Values estimated by a neural network for known or invented materials (not calculations).

Fd-3m ZrMo2(110) on I-42d AgGaS2(101) | ML-r²SCAN+rVV10 with HSE06 band edges (remark: this method failed a lab check) | p-type barrier height 1.6 eV
C15 HfMo₂(100)/tetragonal Sr₂ZnN₂(110) | ML-r²SCAN+rVV10 with HSE06 band edges (remark: this method failed a lab check) | p-type barrier height 1.6 eV